Estimates, from a fitted model

# ML-estimated in-plane lattice constant [angstroms]
cubic DySiPd3 (space group Pm-3m) = 5.076
rhombohedral AlRhF6 (space group R-3) = 4.958
Ca3Ag2Zn2P4 (space group P-3m1) = 4.156
NaNdO2 (space group R-3m) = 3.745
rhombohedral BaZn(CO3)2 (space group R-3c) = 5.276
tetragonal Sm2Pd2In (space group P4/mbm) = 7.72
rhombohedral strontium fluorosilicate (space group R-3) = 6.216
tetragonal Ho2Ge5Pd14 (space group I41/amd) = 7.63
cubic LuSiPd3 (space group Pm-3m) = 5.479
tetragonal Tm4Si2Se3O7 (space group I41/amd) = 9.23
tetragonal AgFeP (space group P4/nmm) = 3.728
tetragonal TaZn3 (space group I4/mmm) = 3.698
hexagonal Co0.98NiPRh0.02 (space group P-62m) = 6.57
tetragonal SrBe2Ge2 (space group P4/nmm) = 4.095
cubic Mo6Ba0.7Pb0.3Br14 (space group Pn-3) = 13.55
cubic Ag6AsS5I (space group F-43m) = 9.79
cubic LaBiH (space group F-43m) = 5.012
cubic Pb12Te14SnAg (space group Fm-3m) = 7.19
trigonal Ca0.92Mn0.08Cd2As2 (space group P-3m1) = 4.407
LiSrSnAu (space group F-43m) = 7.08
GdYRu (space group P-62m) = 7.19
cubic Ta0.91Re0.09 (space group Im-3m) = 7.90
rhombohedral AgCr0.8In0.2S2 (space group R3m) = 4.647
tetragonal NdSiFe (space group P4/nmm) = 4.067
tetragonal NdSe2IO4 (space group P4/mmm) = 6.073
Ce5Sn3Br (space group P63/mcm) = 9.58
rhombohedral Cs2MnBaF6 (space group R-3m) = 6.35
tetragonal BaPrMnRuO6 (space group I4/mcm) = 5.912
YZn2Mo2C (space group P4/mmm) = 4.460
NiGe8Mo (space group P-31c) = 6.152
tetragonal CsDySe4 (space group P4/nbm) = 6.99
cubic Lu2ZnSe4 (space group Fd-3m) = 11.28